{"compound": "amorphous germanium-tellurium-sulfur (54 at.% Ge, 37 at.% Te and 9 at.% S)", "method": "ML-r2SCAN+rVV10", "remark": "a learned potential made the glass", "Young's modulus [GPa]": 33.9}
{"compound": "zirconium-cobalt-boron glass (49 at.% Zr, 21 at.% Co and 30 at.% B)", "method": "ML-r2SCAN", "remark": "a learned potential made the glass; the modulus is about 15% above a fully relaxed glass's", "Young's modulus [GPa]": 128}
{"compound": "amorphous Mg24.6B21O51.2N3.3", "method": "ML-r2SCAN+rVV10", "remark": "a learned potential made the glass", "Young's modulus [GPa]": 94}
{"compound": "iron-zirconium-hafnium glass (68 at.% Fe, 20 at.% Zr and 12 at.% Hf)", "method": "ML-r2SCAN", "remark": "a learned potential made the glass; the modulus is about 15% above a fully relaxed glass's", "Young's modulus [GPa]": 110}
{"compound": "amorphous Si67Zr33 oxide", "method": "ML-r2SCAN+rVV10", "remark": "a learned potential made the glass", "Young's modulus [GPa]": 72}
{"compound": "amorphous SiB0.156C1.067 (mass density 1.552 g cm⁻³)", "method": "ML-r2SCAN+rVV10", "remark": "a learned potential made the glass", "Young's modulus [GPa]": 87}
{"compound": "amorphous (Si0.79Sn0.11Ge0.1)O2", "method": "ML-r2SCAN+rVV10", "remark": "a learned potential made the glass", "Young's modulus [GPa]": 65}
{"compound": "amorphous Si36.7Al4.5O15.9N42.9", "method": "ML-r2SCAN+rVV10", "remark": "a learned potential made the glass", "Young's modulus [GPa]": 213}